Q: What does ML-r²SCAN+rVV10 give for AgI2Na [R-3m]?
A: The isotope-pure κph at T = 300 K, averaged over directions (BTE, r2SCAN) is 0.6 W m-1 K-1.

Q: What does ML-r²SCAN+rVV10 give for Cu2S4TiTl2 [C222]?
A: The isotope-pure κph at T = 300 K, averaged over directions (BTE, r2SCAN) is 0.5 W m-1 K-1.

Task: estimate the ML-r²SCAN+rVV10 result for Cd2SiTe4 [Pc] (at a temperature of 300 K).
Answer: κ_lat without phonon-isotope scattering 1.8 W m-1 K-1

Task: estimate the ML-r2SCAN result for ordered Zn0.25Hg0.75Se2 [Pnnm] (at a temperature of 300 K).
Answer: κ_lat without phonon-isotope scattering 0.6 W m-1 K-1

Q: What does ML-r2SCAN give for Ba2N4NaRe [P21/m] (at a temperature of 300 K)?
A: The κ_lat without phonon-isotope scattering is 2.3 W m-1 K-1.

Q: What does ML-r2SCAN give for ordered Zn0.5Hg0.5Se [I-42d] (at a temperature of 300 K)?
A: The κ_lat without phonon-isotope scattering is 0.9 W m-1 K-1.

Task: estimate the ML-r2SCAN result for AsSc [F-43m].
Answer: isotope-pure κph at T = 300 K, averaged over directions (BTE, r2SCAN) 14 W m-1 K-1

Q: What does ML-r²SCAN+rVV10 give for AgAlP2S6 [C2] (at a temperature of 300 K)?
A: The κ_lat without phonon-isotope scattering is 1.4 W m-1 K-1.

Task: estimate the ML-r2SCAN result for Mg2As2O7 [P21/c] (at 300 K).
Answer: κ_lat without phonon-isotope scattering 6 W m-1 K-1

Q: What does ML-r²SCAN+rVV10 give for NaLi3S2 [P21/m] (at 300 K)?
A: The κ_lat without phonon-isotope scattering is 2.5 W m-1 K-1.

Task: estimate the ML-r2SCAN result for PbSnO4 [I41md] (at 300 K).
Answer: κ_lat without phonon-isotope scattering 15 W m-1 K-1

Q: What does ML-r²SCAN+rVV10 give for AlGe2P [R3m] (at 300 K)?
A: The κ_lat without phonon-isotope scattering is 54 W m-1 K-1.

Task: estimate the ML-r2SCAN result for Cd2MgO3 [P-3m1] (at a temperature of 300 K).
Answer: κ_lat without phonon-isotope scattering 6 W m-1 K-1

Task: estimate the ML-r²SCAN+rVV10 result for HfSSe [P3m1] (at a temperature of 300 K).
Answer: κ_lat without phonon-isotope scattering 10 W m-1 K-1

Q: What does ML-r²SCAN+rVV10 give for ordered Cs3TbMoBr4.5Cl4.5 [P2/c] (at a temperature of 300 K)?
A: The κ_lat without phonon-isotope scattering is 0.4 W m-1 K-1.

Task: estimate the ML-r2SCAN result for MoO14Pa2Ra4Yb2 [Cm] (at a temperature of 300 K).
Answer: κ_lat without phonon-isotope scattering 2.1 W m-1 K-1

Task: estimate the ML-r2SCAN result for O5WZn3 [P3] (at a temperature of 300 K).
Answer: κ_lat without phonon-isotope scattering 1.7 W m-1 K-1

Q: What does ML-r2SCAN give for CN5O2Rb [Cc] (temperature: 300)?
A: The isotope-pure κph at T = 300 K, averaged over directions (BTE, r2SCAN) is 0.8 W m-1 K-1.

Q: What does ML-r²SCAN+rVV10 give for ordered ZnSnAs1.5P0.5 [C2] (at a temperature of 300 K)?
A: The κ_lat without phonon-isotope scattering is 19 W m-1 K-1.

Task: estimate the ML-r2SCAN result for BiK2LaTe4 [P2/m] (at a temperature of 300 K).
Answer: κ_lat without phonon-isotope scattering 1.4 W m-1 K-1

Q: What does ML-r²SCAN+rVV10 give for HNOPb [P21/m] (temperature: 300)?
A: The isotope-pure κph at T = 300 K, averaged over directions (BTE, r2SCAN) is 7 W m-1 K-1.

Q: What does ML-r²SCAN+rVV10 give for SrAc2S4 [I-42d] (temperature: 300)?
A: The isotope-pure κph at T = 300 K, averaged over directions (BTE, r2SCAN) is 1.9 W m-1 K-1.

Q: What does ML-r2SCAN give for O11Ti4Y2 [C2/c] (at a temperature of 300 K)?
A: The κ_lat without phonon-isotope scattering is 3.0 W m-1 K-1.

Task: estimate the ML-r2SCAN result for RaCa3O4 [Pm-3m].
Answer: isotope-pure κph at T = 300 K, averaged over directions (BTE, r2SCAN) 2.7 W m-1 K-1

Task: estimate the ML-r2SCAN result for AgHg3NbO12Ti3 [R3] (at a temperature of 300 K).
Answer: κ_lat without phonon-isotope scattering 1.6 W m-1 K-1

Q: What does ML-r2SCAN give for Ca4Ge12O36PbSr7 [P1] (at a temperature of 300 K)?
A: The κ_lat without phonon-isotope scattering is 1.7 W m-1 K-1.

Q: What does ML-r2SCAN give for Al2Ba2O8Si2Te [R-3] (temperature: 300)?
A: The isotope-pure κph at T = 300 K, averaged over directions (BTE, r2SCAN) is 2.0 W m-1 K-1.

Q: What does ML-r2SCAN give for SrGa3Pd2O9 [C2] (at 300 K)?
A: The κ_lat without phonon-isotope scattering is 4 W m-1 K-1.

Q: What does ML-r2SCAN give for O7Sc2Si2 [P-1] (temperature: 300)?
A: The isotope-pure κph at T = 300 K, averaged over directions (BTE, r2SCAN) is 4 W m-1 K-1.

Task: estimate the ML-r2SCAN result for Cl3InSn [R-3] (at a temperature of 300 K).
Answer: κ_lat without phonon-isotope scattering 0.4 W m-1 K-1

Q: What does ML-r2SCAN give for Ga10O19RaRh2 [C2/c] (at a temperature of 300 K)?
A: The κ_lat without phonon-isotope scattering is 6 W m-1 K-1.

Task: estimate the ML-r²SCAN+rVV10 result for AgIn3As2Se2 [P-4m2] (at 300 K).
Answer: κ_lat without phonon-isotope scattering 1.7 W m-1 K-1